Estimated by a model fitted to DFT

{"formula": "alpha-quartz O2Si", "case": "lithium–lithium defect pair (Li_i–Li_i)", "xc": "ML-predicted HSE06", "binding energy (positive if they attract) (Li_i(+1) + Li_i(+1) → Li_i–Li_i(+2)) [eV]": -1.17}